Estimated by a model fitted to DFT

We ran surrogate HSE06 on S at a site normally held by O next to one Ni atom in an interstitial position in cubic In2O3 and found that its binding energy evaluated at the host's own trapped hole's level is -3.21 eV.
We ran ML-HSE06 on Si on the B sublattice paired with substitutional P on the N site at nearest-neighbour distance in cubic BN and found that its complex binding energy with E_F at the valence band's top is -0.93 eV.
We ran surrogate HSE06 on C replacing a Ga atom next to Sb in place of one Ga atom in wurtzite GaN and found that its binding energy when E_F lies at the valence band's top is -0.52 eV.
We ran surrogate HSE06 on substitutional F on the C sublattice next to substitutional Zn on the Si sublattice in 4H-SiC and found that its neutral complex dissociation energy is 5.72 eV.
When F on Si's site next to interstitial Cu in zinc-blende SiGe (F-43m) (an ordered alloy) is calculated with surrogate HSE06, the binding energy for E_F pinned at the valence band's top is 0.42 eV.
When the Si_P substitutional defect as a nearest neighbour of O on the P sublattice in zinc-blende InP is calculated with estimated HSE06, the association energy for O_P(+1) + Si_P(-1) → O_P–Si_P(0) is 0.42 eV.
When Y on Hf's site next to a vacancy of Hf in ferroelectric orthorhombic HfO2 is calculated with ML-HSE06, the binding energy for Y_Hf(-1) + v_Hf(-4) → Y_Hf–v_Hf(-5) is -0.44 eV.
We ran ML-estimated HSE06 on the Cu_Al-Si_Al complex in theta-Al2O3 (C2/m) and found that its binding energy for Cu_Al(-2) + Si_Al(+1) → Cu_Al–Si_Al(-1) is 1.22 eV.
We ran ML-HSE06 on the nearest-neighbour configuration of the Si vacancy and the Ga-on-Hf substitution in HfSiO4 (I41/amd) and found that its complex binding energy, Ga_Hf(-1) + v_Si(-1) → Ga_Hf–v_Si(-2) is 0.26 eV.
We ran ML-estimated HSE06 on F on O's site next to interstitial Ni in cubic Sc2O3 (Ia-3) and found that its fixed-charge binding energy for F_O(+1) + Ni_i(+2) → F_O–Ni_i(+3) is -0.51 eV.
When interstitial Cl paired with a single Mo atom replacing C at nearest-neighbour distance in diamond is calculated with surrogate HSE06, the binding energy when E_F lies at mid-gap is 2.04 eV.
When the Na_Al-V_Al pair in 2H-AlN is calculated with ML-predicted HSE06, the binding energy for all-neutral constituents is 2.02 eV.
When Te on the O sublattice next to one N atom in place of a host O atom in alpha-SnO (P4/nmm) is calculated with surrogate HSE06, the binding energy (positive if they attract) (N_O(-1) + Te_O(0) → N_O–Te_O(-1)) is 0.12 eV.
When Ba on Hf's site next to Y on Hf's site in HfZrO4 (Pc) (an ordered alloy) is calculated with ML-predicted HSE06, the binding energy (positive if they attract) (Ba_Hf(0) + Y_Hf(-1) → Ba_Hf–Y_Hf(-1)) is 0.11 eV.
We ran surrogate HSE06 on niobium on the tin site next to phosphorus on the oxygen site in rutile SnO2 and found that its energy gain upon Nb_Sn(+1) + P_O(+5) → Nb_Sn–P_O(+6) is -0.9 eV.
When the nearest-neighbour configuration of the C_O substitutional defect and I substituting for O in α-quartz GeO2 (P3121) is calculated with ML-predicted HSE06, the binding energy (positive if they attract) (Fermi level at the conduction band's bottom) is 2.17 eV.
When a nearest-neighbor pair of chlorine at an oxygen site and arsenic on the oxygen site in β-Ga2O3 is calculated with ML-HSE06, the binding energy (positive if they attract) (As_O(-1) + Cl_O(+1) → As_O–Cl_O(0)) is 0.51 eV.
When Ta replacing a Zn atom beside Mg in place of one Zn atom in B4 ZnO is calculated with ML-HSE06, the binding energy (positive if they attract) (Mg_Zn(0) + Ta_Zn(+3) → Mg_Zn–Ta_Zn(+3)) is 0 eV.
We ran ML-predicted HSE06 on a Lu_Al substitution next to Zr in place of one Al atom in zinc-blende AlAs (F-43m) and found that its binding energy (positive if they attract) (between neutral defects) is 0.1 eV.
When S on O's site next to interstitial H in monoclinic ZrO2 is calculated with ML-HSE06, the binding energy at E_F = the conduction band's bottom is 0.24 eV.
We ran estimated HSE06 on a vacancy on the Sr sublattice in the first coordination shell of a single Be atom replacing Ti in tetragonal SrTiO3 and found that its pair binding energy (Be_Ti(-2) + v_Sr(-2) → Be_Ti–v_Sr(-4)) is -0.18 eV.
When P at a B site paired with the B vacancy in zinc-blende BAs is calculated with estimated HSE06, the binding energy at E_F = the valence band's top is 0.76 eV.
When a Cl_N substitution next to a Co_i interstitial in orthorhombic Si2N2O is calculated with ML-predicted HSE06, the stabilization energy of the pair in Cl_N(+2) + Co_i(+1) → Cl_N–Co_i(+3) is -1.51 eV.
We ran ML-estimated HSE06 on an extra, interstitial Cr atom beside P in place of one Si atom in diamond cubic Si (Fd-3m) and found that its binding energy when E_F lies at mid-gap is -0.44 eV.
We ran ML-HSE06 on a nearest-neighbor pair of a chromium interstitial and a vacant oxygen site in InGaZnO4 (P2/m) (an ordered alloy) and found that its binding energy with pair and constituents neutral is 0.88 eV.
We ran estimated HSE06 on substitutional Ta on the Ga site and the P monovacancy side by side in zinc-blende GaP and found that its energy released by the reaction Ta_Ga(+1) + v_P(0) → Ta_Ga–v_P(+1) is 1.62 eV.
When the nearest-neighbour configuration of substitutional F on the As site and a vacancy left by a missing As atom in ZB GaAs is calculated with ML-estimated HSE06, the binding energy (attraction positive) for F_As(0) + v_As(-1) → F_As–v_As(-1) is 0.97 eV.
We ran ML-predicted HSE06 on the nearest-neighbour configuration of a single Zr atom replacing Si and the O_N substitutional defect in beta-Si3N4 and found that its binding energy for E_F pinned at mid-gap is 0.71 eV.
When Sr on Y's site next to a vacancy of O in C-type Y2O3 is calculated with ML-estimated HSE06, the binding energy, neutral complex from neutral partners is 4.15 eV.
We ran estimated HSE06 on Ge on Si's site next to P on O's site in α-quartz SiO2 (P3221) and found that its pair binding energy at total charge +3 is 2.11 eV.
When Mg on the W site next to a V_Se vacancy in 2H-WSe2 is calculated with ML-predicted HSE06, the binding energy (positive if they attract) (Mg_W(-1) + v_Se(0) → Mg_W–v_Se(-1)) is 1.07 eV.
When the Fe_Zn-O_i pair in zinc-blende ZnS is calculated with ML-estimated HSE06, the pair binding energy (Fe_Zn(+1) + O_i(0) → Fe_Zn–O_i(+1)) is 0.31 eV.